Values estimated by a neural network (not calculations).

When ML WSi2N4 supported on V (110) is calculated with ML-r2SCAN+rVV10 with HSE06 band edges (remark: this method failed a lab check), the electron barrier is 0.46 eV.